Estimates from a network trained on simulations (not simulated directly):

When orthorhombic MgSc2Se4 (Pmma) (temperature: 300) is calculated with ML-DFT-r2SCAN, the isotopically pure average lattice thermal conductivity at 300 K (r2SCAN, BTE) is 6 W/m-K.
When tetragonal K2Li2SeS (P4mm) is calculated with ML-DFT-r2SCAN, the isotopically pure average lattice thermal conductivity at 300 K (r2SCAN, BTE) is 2.6 W/m-K.
We ran ML-DFT-r2SCAN on BiNbO4 (P42/m) (at 300 K) and found that its κL (isotopically pure) is 1.7 W/m-K.
We ran ML-DFT-r2SCAN on Ge5TeSe4 (Pm) (at 300 K) and found that its κL (isotopically pure) is 2.2 W/m-K.